A fitted model's guesses for materials that may not exist (not simulated directly)

## Si(111)–BePd interface, with Al segregated at the interface
ML-r²SCAN with HSE06 band edges results
remark: this method failed a lab check
Schottky barrier to the conduction band: 0.61 eV

## InGaAs2(001)–Mn5Si3 interface
ML-r²SCAN with HSE06 band edges results
remark: this method failed a lab check
Schottky barrier to the conduction band: -0.09 eV

## GaN(10-10)–ZrPt3 interface
ML-r²SCAN with HSE06 band edges results
remark: this method failed a lab check
Schottky barrier to the conduction band: 1.10 eV

## GaN(10-10)–Mo3Os interface
ML-r²SCAN with HSE06 band edges results
remark: this method failed a lab check
Schottky barrier to the conduction band: 0.96 eV

## Ho on ZnO(0001)
ML-r²SCAN with HSE06 band edges results
remark: this method failed a lab check; 4f levels left out
Schottky barrier to the conduction band: 0.11 eV

## YNi3 on InGaP2(001)
ML-r²SCAN with HSE06 band edges results
remark: this method failed a lab check
Schottky barrier to the conduction band: 0.51 eV

## CdTe(001)–HfGa3 interface
ML-r²SCAN with HSE06 band edges results
remark: this method failed a lab check
Schottky barrier to the conduction band: 0.37 eV

## SiGe(110)–ScGa3 interface
ML-r²SCAN with HSE06 band edges results
remark: this method failed a lab check
Schottky barrier to the conduction band: 0.60 eV

## diamond(111)–Hf2Ga3 interface
ML-r²SCAN with HSE06 band edges results
remark: this method failed a lab check
Schottky barrier to the conduction band: 4.02 eV

## LaRh2 on CdTe(001)
ML-r²SCAN with HSE06 band edges results
remark: this method failed a lab check
Schottky barrier to the conduction band: 0.01 eV

## Si(110)–Ni interface, with As segregated at the interface
ML-r²SCAN with HSE06 band edges results
remark: this method failed a lab check
Schottky barrier to the conduction band: 0.41 eV

## AlP(110)–PdSn3 interface
ML-r²SCAN with HSE06 band edges results
remark: this method failed a lab check
Schottky barrier to the conduction band: 0.89 eV

## NiSi on H-terminated diamond(001)
ML-r²SCAN with HSE06 band edges results
remark: this method failed a lab check
Schottky barrier to the conduction band: 4.91 eV

## β-Ga2O3(010)–NbB2 interface
ML-r²SCAN with HSE06 band edges results
remark: this method failed a lab check
Schottky barrier to the conduction band: 0.41 eV

## Cd2SeTe(001)–RuO2 interface
ML-r²SCAN with HSE06 band edges results
remark: this method failed a lab check
Schottky barrier to the conduction band: 0.42 eV

## Si(110)–ScPd3 interface, with Pd segregated at the interface
ML-r²SCAN with HSE06 band edges results
remark: this method failed a lab check
Schottky barrier to the conduction band: 0.62 eV

## In2AsP(001)–YGa interface
ML-r²SCAN with HSE06 band edges results
remark: this method failed a lab check
Schottky barrier to the conduction band: -0.28 eV

## YB2 on BAs(001)
ML-r²SCAN with HSE06 band edges results
remark: this method failed a lab check
Schottky barrier to the conduction band: 1.22 eV

## Ge(110)–HfB2 interface
ML-r²SCAN with HSE06 band edges results
remark: this method failed a lab check
Schottky barrier to the conduction band: 0.46 eV

## AlN(000-1)–CoSn2 interface
ML-r²SCAN with HSE06 band edges results
remark: this method failed a lab check
Schottky barrier to the conduction band: 3.33 eV

## AlN(000-1)–NbB interface
ML-r²SCAN with HSE06 band edges results
remark: this method failed a lab check
Schottky barrier to the conduction band: 1.98 eV

## α-Ga2O3(0001)–PdTe interface
ML-r²SCAN with HSE06 band edges results
remark: this method failed a lab check
Schottky barrier to the conduction band: 2.28 eV

## Zr2Si on AlN(000-1)
ML-r²SCAN with HSE06 band edges results
remark: this method failed a lab check
Schottky barrier to the conduction band: 1.96 eV

## diamond(111)–Ti3Au interface
ML-r²SCAN with HSE06 band edges results
remark: this method failed a lab check
Schottky barrier to the conduction band: 3.91 eV